According to ML-r2SCAN, Y2MgAg4Al3 (space group P-4m2) has an intraband plasma frequency of 5.2 eV. At the ML-r2SCAN level, CeTlZnCu intermetallic (space group P4/mmm, no. 123) shows an intraband plasma frequency of 4.2 eV. At the ML-r2SCAN level, ScNi4Si (space group P63/mmc) shows an intraband plasma frequency of 4.0 eV. At the ML-r2SCAN level, BaCa2Pt7Si2 (space group R-3m) shows an intraband plasma frequency of 3.8 eV. At the ML-r2SCAN level, Sr3La3In6Rh2 intermetallic (space group C2, no. 5) shows an intraband plasma frequency of 2.0 eV. At the ML-r2SCAN level, Cr6ZnRh5 (space group Immm) shows an intraband plasma frequency of 3.2 eV. At the ML-r2SCAN level, HfV2 intermetallic (space group I41md, no. 109) shows an intraband plasma frequency of 2.0 eV. At the ML-r2SCAN level, Sn2Sb4As7Pd7 (space group I-4m2, no. 119) shows an intraband plasma frequency of 3.4 eV. At the ML-r2SCAN level, CaPdAu2 intermetallic (space group R-3m, no. 166) shows an intraband plasma frequency of 4.6 eV. According to ML-r2SCAN, La3Mg2Sc3In4 intermetallic (space group Pma2, no. 28) has an intraband plasma frequency of 1.8 eV. At the ML-r2SCAN level, Mg21Zr5Sc4Mo3 intermetallic (space group P4/mmm, no. 123) shows an intraband plasma frequency of 2.6 eV. According to ML-r2SCAN, Mg8Zr12Ni3Pd9 intermetallic (space group P63/mcm, no. 193) has an intraband plasma frequency of 2.0 eV. At the ML-r2SCAN level, MnAlAs2 (manganese aluminum arsenide) (space group Pmn21, no. 31) shows a Drude plasma frequency calculated with r2SCAN of 3.0 eV. According to ML-r²SCAN+U, Li3Ti2O5 (space group Immm) has an intraband plasma frequency of 2.2 eV. According to ML-r2SCAN, Ga7Fe5Ni2Au3 intermetallic (space group Pmmm, no. 47) has an intraband plasma frequency of 3.6 eV. According to ML-r2SCAN, Cr5CoRh6 intermetallic (space group Immm, no. 71) has an intraband plasma frequency of 3.7 eV. At the ML-r2SCAN level, InPdGa2 (space group Cmcm) shows an intraband plasma frequency of 5.9 eV. At the ML-r2SCAN level, Nb3RuB7 (niobium ruthenium boride) (space group Cmcm, no. 63) shows an intraband plasma frequency of 3.9 eV. According to ML-r2SCAN, TiGe (titanium germanide) (space group P4/mmm, no. 123) has an intraband plasma frequency of 4.9 eV. At the ML-r²SCAN+rVV10 level, Sr5Ca2YAlS7 (space group P4/mmm) shows an intraband plasma frequency of 2.1 eV. At the ML-r2SCAN level, Ni3S8 (nickel sulfide) (space group P21/c, no. 14) shows an intraband plasma frequency of 2.2 eV. According to ML-r2SCAN, Ti2V5Mo4 (space group C2/m) has an intraband plasma frequency of 4.6 eV. At the ML-r2SCAN level, GaRh2 intermetallic (space group Pnma, no. 62) shows an intraband plasma frequency of 3.2 eV. At the ML-r2SCAN level, Ir2Cu3Ge2 (iridium copper germanide) (space group Ibam, no. 72) shows an intraband plasma frequency of 4.2 eV.